Task: estimate the ML-HSE06 with spin–orbit coupling result for the Al$_{0.4375}$Ga$_{0.5625}$As/GaAs$_{0.6875}$P$_{0.3125}$ interface on AlAs$_{0.6875}$P$_{0.3125}$(001) (remark: this method failed a lab check).
Answer: conduction-band edge of GaAs$_{0.6875}$P$_{0.3125}$ above that of Al$_{0.4375}$Ga$_{0.5625}$As -0.11 eV

Q: What does ML-HSE06 with spin–orbit coupling give for the InP/AlAs$_{0.875}$Sb$_{0.125}$ interface on GaAs(110) (remark: this method failed a lab check)?
A: The conduction-band edge of AlAs$_{0.875}$Sb$_{0.125}$ above that of InP is 0.18 eV.

Q: What does ML-HSE06 with spin–orbit coupling give for GaAs0.5625Sb0.4375/In0.375Al0.625As0.875Sb0.125 on InP(001) (remark: this method failed a lab check)?
A: The conduction-band edge of In$_{0.375}$Al$_{0.625}$As$_{0.875}$Sb$_{0.125}$ above that of GaAs$_{0.5625}$Sb$_{0.4375}$ is 0.22 eV.

Q: What does ML-HSE06 with spin–orbit coupling give for the In$_{0.3125}$Ga$_{0.6875}$As$_{0.75}$Sb$_{0.25}$/In$_{0.875}$Al$_{0.125}$P interface on InP(001) (remark: this method failed a lab check)?
A: The conduction-band edge of In$_{0.875}$Al$_{0.125}$P above that of In$_{0.3125}$Ga$_{0.6875}$As$_{0.75}$Sb$_{0.25}$ is 0.33 eV.

Task: estimate the ML-HSE06 with spin–orbit coupling result for the Al$_{0.1875}$Ga$_{0.8125}$N/In$_{0.3125}$Al$_{0.25}$Ga$_{0.4375}$N interface on Al$_{0.47}$Ga$_{0.53}$N(10$\bar{1}$0) (remark: this method failed a lab check).
Answer: conduction-band edge of In$_{0.3125}$Al$_{0.25}$Ga$_{0.4375}$N above that of Al$_{0.1875}$Ga$_{0.8125}$N -0.75 eV

Q: What does ML-HSE06 with spin–orbit coupling give for the In$_{0.875}$Ga$_{0.125}$As$_{0.4375}$P$_{0.5625}$/In$_{0.6875}$Al$_{0.3125}$As interface on GaAs(110) (remark: this method failed a lab check)?
A: The conduction-band edge of In$_{0.6875}$Al$_{0.3125}$As above that of In$_{0.875}$Ga$_{0.125}$As$_{0.4375}$P$_{0.5625}$ is 0.11 eV.

Q: What does ML-HSE06 with spin–orbit coupling give for In0.125Ga0.875N/In0.25Al0.75N on AlN(0001) (remark: this method failed a lab check)?
A: The conduction-band edge of In$_{0.25}$Al$_{0.75}$N above that of In$_{0.125}$Ga$_{0.875}$N is 0.37 eV.

Q: What does ML-HSE06 with spin–orbit coupling give for the Al$_{0.75}$Ga$_{0.25}$As$_{0.375}$Sb$_{0.625}$/Zn$_{0.4375}$Cd$_{0.5}$Mg$_{0.0625}$Se interface on In$_{0.05}$Ga$_{0.95}$As(001) (remark: this method failed a lab check)?
A: The conduction-band edge of Zn$_{0.4375}$Cd$_{0.5}$Mg$_{0.0625}$Se above that of Al$_{0.75}$Ga$_{0.25}$As$_{0.375}$Sb$_{0.625}$ is -0.58 eV.